crystal & method & remark & n-type SBH [eV] \\
\hline
P-3m1 Sb2Te(0001) on Fm-3m BaSe(100) & ML-r2SCAN+rVV10 with HSE06 band edges & this method failed a lab check & 1.76 \\
ScRh$_3$(110) (Pm-3m) on LaTaO$_4$(100) (P2$_1$/c) & ML-r2SCAN+rVV10 with HSE06 band edges & this method failed a lab check & 0.74 \\
HfTe$_3$(001) (P2$_1$/m) on ZnS(110) (F-43m) & ML-r2SCAN+rVV10 with HSE06 band edges & this method failed a lab check & 1.95 \\
HfN(100) (Fm-3m) on GdAgO$_2$(11-20) (P6$_3$/mmc) & ML-r2SCAN+rVV10 with HSE06 band edges & this method failed a lab check; 4f levels left out & 0.75 \\
PaN(110) (Fm-3m) on SrMg$_2$Sb$_2$(0001) (P-3m1) & ML-r2SCAN+rVV10 with HSE06 band edges & this method failed a lab check & 0.27 \\
Ni$_3$Si(100) (Pm-3m) on LaNbO$_4$(110) (C2/c) & ML-r2SCAN+rVV10 with HSE06 band edges & this method failed a lab check & 2.03 \\
Ti$_2$Se(100) (Pnnm) on Y$_2$SiO$_5$(20-1) (C2/c) & ML-r2SCAN+rVV10 with HSE06 band edges & this method failed a lab check & 1.59 \\
Sc$_5$Ge$_3$(0001) (P6$_3$/mcm) on Sr$_4$As$_2$O(101) (I4/mmm) & ML-r2SCAN+rVV10 with HSE06 band edges & this method failed a lab check & 0.22 \\